ML-r²SCAN predicts that AgSnF5 (C2/c) (remark: without LO-TO splitting) has a highest phonon wavenumber at q = 0 (without LO–TO splitting) of 600 1/cm.